The following values are all machine-learning estimates of the named functional's results, rather than calculations or measurements. Some random noise has been added.

The predicted energy of segregation (dopant at the optimal interface site minus dopant in the semiconductor) for the N_Si substitutional defect located at the SiGe (001)/LaIr$_{2}$ boundary (remark: an idealized interface), using estimated DFT (r2SCAN), is -2.9 eV.
Within the estimated DFT (r2SCAN) approximation, the interfacial work of separation (both surfaces relaxed, impurity retained by the one that binds it more strongly) for RuAl (110)/MoB$_{2}$ (10$\bar{1}$4) with 1/4 ML of O between film and substrate (remark: not checked against measurements) takes the value 2.30 J m⁻².
Estimated r2SCAN+rVV10 film-substrate work of separation (including relaxation, with the impurity remaining on the surface where it is more stable) for the Au (001)/V-terminated VB$_{2}$ (0001) boundary decorated with a sheet density of 4.3e14 N atoms per cm² (remark: this method has passed no lab check, and failed one on pairs that react): 2.4 J m⁻².
In estimated DFT (r2SCAN), the interfacial dopant segregation energy associated with interstitial O at the interface of Y$_{3}$Si$_{5}$ on SiGe (001) (remark: an idealized interface) is about -1.0 eV.
For a single Mn interstitial at the interface that Si (111) forms with NbB (remark: an idealized interface), estimated DFT (r2SCAN) gives the segregation energy as about -1.6 eV.
The relaxed adhesion energy (work per area to split the interface, minimized over which surface keeps the impurity) for Au (111) on Ti-terminated TiB$_{2}$ (0001) with 7.2 Mg atoms per square nanometre where the two meet (remark: this method has passed no lab check, and failed one on pairs that react), according to estimated r2SCAN+rVV10, is about 3.3 J m⁻².
We consider Te on the Ge sublattice sitting between the Sc film and the Ge (110) surface (remark: an idealized interface), for which the estimated DFT (r2SCAN) dopant segregation energy is -2.8 eV.
Checked the estimated hybrid DFT (HSE06) cluster binding energy (isolated neutral vacancy and dopants minus the neutral cluster) for a complex of one vacancy and two C and one P on adjoining lattice sites in silicon-I and got 2.8 eV.
We report the estimated DFT (r2SCAN) segregation energy per atom (most stable interface position minus a position inside the semiconductor) for the Pd$_{5}$B$_{2}$/Si (111) heterointerface hosting an extra Mn atom between lattice sites (remark: an idealized interface) as -1.8 eV.
